Estimated by a model fitted to DFT

ML-predicted r2SCAN+rVV10 gives Fm-3m Ni(110) on P-31m Li2ZrF6(10-10) (remark: this method failed a lab check: work of separation) a work of separation of 0.52 J m⁻².

ML-predicted r2SCAN+rVV10 gives rhombohedral Bi(0001) deposited on cubic TmMg(100) a work of separation of 1.86 J m⁻².